Approximate values from a learned model for materials that may not exist:

With ML-r2SCAN, we obtain for Ca$_{2}$Pd$_{4}$Sb$_{3}$P [No. 115] a real relative permittivity (n² − k²) at 633 nm of -7.8.